# Machine-learning estimates for known or invented materials

[ML-r2SCAN+U shifted to the HSE06 gap] SrPO3 (space group Cmcm): onset of direct absorption at 10 per μm = 6.58 eV
[ML-r2SCAN shifted to the HSE06 gap with spin–orbit coupling] tetragonal Ga3Ru (space group P4_2/mnm): onset of direct absorption at 10 per μm = 1.75 eV